Approximate values: calculated results with some random noise added.

Checked the approximate r²SCAN+rVV10 work of interfacial separation for a SiO$_{2}$(10$\bar{1}$0) [P3$_{2}$21]/Bi$_{2}$MoO$_{6}$(120) [Pca2$_{1}$] junction and got about 2.61 J/m².
When a NiSi$_{2}$(111) [Fm$\bar{3}$m]/Ta$_{2}$Ni(211) [I4/mcm] junction is treated with approximate r²SCAN+rVV10, the work of interfacial separation is 4.09 J/m².
The approximate r²SCAN+rVV10 data give the work of interfacial separation for a HfN(100) [Fm$\bar{3}$m]/Sr$_{4}$As$_{2}$O(001) [I4/mmm] junction (remark: this method failed a lab check: work of separation) as 0.86 J/m².
Checked the approximate r²SCAN+rVV10 work of interfacial separation for a GdScO$_{3}$(001) [Pnma]/BAs(110) [F$\bar{4}$3m] junction and got 2.7 J/m².
Question: For a BaSiO$_{3}$(001) [P2$_{1}$2$_{1}$2$_{1}$]/BN(0001) [P6$_{3}$/mmc] junction, what is the work of interfacial separation in approximate r²SCAN+rVV10? Answer: 0.43 J/m².
In approximate r²SCAN+rVV10, the work of interfacial separation associated with I41/amd TiO2(112) on F-43m GaAs(110) is about 0.42 J/m².
What does approximate r²SCAN+rVV10 give for the work of interfacial separation of P63/mmc Cr2AlC(0001) on Fddd Sc2S3(001) (remark: this method failed a lab check: work of separation)? about 1.98 J/m².
The work of interfacial separation that approximate r²SCAN+rVV10 assigns to F-43m YNiBi(100) on Amm2 BaTiO3(100) is 2.11 J/m².
The approximate r²SCAN+rVV10 number for the work of separation (WoS) of Pd(111) bonded to antifluorite-structured Na$_{2}$O(111) (remark: this method failed a lab check: a work of adhesion's change between two substrates) is 1.1 J/m².
At the approximate r²SCAN+rVV10 level, the work of interfacial separation for an AuZn(110) [Pm$\bar{3}$m]/Cu$_{2}$SnS$_{3}$(010) [Cc] junction (remark: this method failed a lab check: work of separation) is about 0.8 J/m².
The short answer is that the approximate r²SCAN+rVV10 work of separation (WoS) for Pb(111) bonded to A-type sesquioxide-structured La$_{2}$O$_{3}$(0001) (remark: this method failed a lab check: a work of adhesion's change between two substrates) is about 0.04 J/m².
Approximate r²SCAN+rVV10 predicts the work of interfacial separation for I41/a CaMoO4(101) on R-3 TiNb3O6(11-20) to be 1.2 J/m².
